Estimates for ideal, clean interfaces

| crystal | theory | remark | work of separation [J/m²] |
|---|---|---|---|
| K(100)/SnS₂(0001) interface | ML-r2SCAN+rVV10 | this method failed a lab check: work of separation | 1 |
| ZrH₂(101)/ZrSe₂(0001) interface | ML-r2SCAN+rVV10 | this method failed a lab check: work of separation | 0.8 |
| Fd-3m LaPt2(111) on Pm-3m ScPt(111) | ML-r2SCAN+rVV10 | - | 2.6 |
| P63/mmc Zr(0001) on Cmme Pb2OClF(001) | ML-r2SCAN+rVV10 | this method failed a lab check: work of separation | 2 |
| Ni₃C(01-12)/CoGa(110) interface | ML-r2SCAN+rVV10 | - | 3.8 |
| Ta(100)/Ti₄O₅(101) interface | ML-r2SCAN+rVV10 | - | 3.7 |
| Nb(100)/Sr₃SnO(110) interface | ML-r2SCAN+rVV10 | - | 1.3 |
| TiTc(100)/YMg(100) interface | ML-r2SCAN+rVV10 | - | 3.5 |
| cubic TaN(100)/BP(110) interface | ML-r2SCAN+rVV10 | this method failed a lab check: work of separation | 2.5 |
| interface between Bi(0001) and O-terminated PdCoO₂(0001) | ML-r2SCAN+rVV10 | this method has passed no lab check, and failed one on pairs that react | 1.5 |
| P63/m Nb3Se4(10-10) on Fm-3m NaH(100) | ML-r2SCAN+rVV10 | this method failed a lab check: work of separation | 1 |
| P63/mmc AuSn(10-10) on Im-3m W(110) | ML-r2SCAN+rVV10 | - | 2.9 |